Machine-learning estimates (not first-principles results):

β-(InₓGa₁₋ₓ)₂O₃ (x = 0.125)/β-AlInₓGa₁₋ₓO₃ (x = 0.5) heterojunction grown on β-Lu₀.₂₅Ga₁.₇₅O₃(001) by an ML model of a dielectric-dependent hybrid + spin-orbit coupling (remark: this method failed a lab check) → hole barrier from the first layer into the second 0.0 eV
GaFCl₂ (P3m1) by ML-r2SCAN+rVV10 → hole mass 3 m_e